{"compound": "crystalline IrW on a-HfO2", "method": "ML-r2SCAN", "remark": "a learned potential made the glass; this method failed a lab check", "effective work function of the metal on the dielectric [eV]": 4.45}
{"compound": "Sr3SnO4", "space_group": "I4mm", "method": "ML-HSE06", "electronic contribution to the dielectric constant": 4.74}
{"compound": "hexagonal Sc-Co-In-Ga compound ScCo6In4Ga2", "space_group": "P6/mmm, #191", "method": "ML-PBEsol", "formation energy [eV per atom]": -0.17}
{"compound": "a-Ta2O5–Bi2O3–ZrO2–Ga2O3 (46.9 mol% Ta2O5, 23.9 mol% Bi2O3, 23 mol% ZrO2, 6.2 mol% Ga2O3)", "method": "ML-r2SCAN", "remark": "a learned potential made the glass", "static relative permittivity ε_r": 21.8}
{"compound": "rhombohedral lanthanum iridium oxide (La3IrO6)", "space_group": "R-3, #148", "system": "V_{Ir} center", "method": "an ML model of the study of a defect (r2SCAN, against HSE06's band edges, with one trapped carrier's self-interaction removed)", "remark": "further charges may be stable", "E_form (mid-gap Fermi level, growth conditions favoring the defect) [eV]": -1.49}
{"compound": "R-3m Bi2Te3(0001) on P63mc AlN(10-10)", "method": "ML-r2SCAN+rVV10 with HSE06 band edges", "valence-band offset (Bi2Te3 minus AlN) [eV]": 1.18}
{"compound": "3C-SiC covered by a-Er2Si2O7", "method": "ML-r2SCAN with hybrid band edges", "remark": "a learned potential made the glass; this method failed a lab check; 4f levels left out", "electron tunneling barrier [eV]": 3.20}
{"compound": "CaMgO2", "space_group": "P21/c", "method": "ML-r2SCAN and HSE06", "electronic contribution to the dielectric constant": 3.01}
{"compound": "orthorhombic OsSb2O7", "space_group": "Pnna, #52", "method": "ML-r2SCAN", "shear modulus of elasticity [GPa]": 87}
{"compound": "a-SiO2–Al2O3–Y2O3 (77.3 mol% SiO2, 15.3 mol% Al2O3, 7.4 mol% Y2O3)", "method": "ML-r2SCAN", "remark": "a learned potential made the glass", "static relative permittivity ε_r": 6.01}
{"compound": "cubic CoTeSe", "space_group": "P2_13, #198", "system": "(100)-oriented surface", "method": "ML-RPBE", "H adsorption energy (RPBE) [eV]": 0.16}
{"compound": "monoclinic Sr-Mg-Al compound SrMgAl11", "space_group": "C2/m, #12", "method": "ML-r2SCAN", "plasma frequency ω_p [eV]": 6.79}
{"compound": "tetragonal K-Sc-Os compound KSc2Os", "space_group": "P4/nmm, #129", "method": "ML-r2SCAN", "estimated band gap E_g [eV]": 0.00}
{"compound": "triclinic copper plutonium fluoride (CuPuF6)", "space_group": "P-1, #2", "system": "(10-1)-oriented surface", "method": "ML-r2SCAN", "VBM depth below vacuum [eV]": 7.73}
{"compound": "Pt6IrAl", "space_group": "Pm-3", "system": "(321) surface", "method": "ML-r2SCAN", "surface formation energy [J/m2]": 1.93}
{"compound": "tetragonal Sc-Pt-Sn compound ScPt6Sn", "space_group": "P4/mmm, #123", "method": "ML-r2SCAN", "plasma frequency ω_p [eV]": 3.31}
{"compound": "a-Si10As27Sb21Te42 (at.%)", "method": "ML-r2SCAN+D3", "remark": "a learned potential made the glass", "estimated E_gap (excl. tail states) [eV]": 1.10}
{"compound": "orthorhombic Al4Fe2B6Mo3O22", "space_group": "Pmmn, #59", "method": "ML-r2SCAN+U", "conduction-band effective mass [m0]": 18.8}
{"compound": "a-SiO2–La2O3–Y2O3 (80.2 mol% SiO2, 11.4 mol% La2O3, 8.4 mol% Y2O3)", "method": "ML-r2SCAN with HSE06's shift", "remark": "a learned potential made the glass; this method failed a lab check", "estimated Tauc-plot optical bandgap [eV]": 6.54}
{"compound": "monoclinic neodymium bismuth gallium oxide (Nd24BiGa7O48)", "space_group": "Cm, #8", "method": "ML-HSE06", "remark": "4f levels left out", "estimated band gap E_g [eV]": 4.02}
{"compound": "Hf in Ta at 450 K", "method": "ML-r2SCAN", "Gibbs free energy of grain boundary segregation [eV]": -0.46}
{"compound": "zinc-blende AlSb(110) covered by cubic ZnSe(110)", "method": "ML-r2SCAN+rVV10", "remark": "this method failed a lab check", "work of separation W_sep [J/m2]": 0.68}
{"compound": "Fm-3m CaF2(111) on R-3 CaSnO3(0001)", "method": "ML-r2SCAN+rVV10 with HSE06 band edges", "valence-band offset (CaF2 minus CaSnO3) [eV]": -3.09}
{"compound": "triclinic KSmHV3O10", "space_group": "P-1, #2", "method": "ML-r2SCAN", "K_0 [GPa]": 49.3}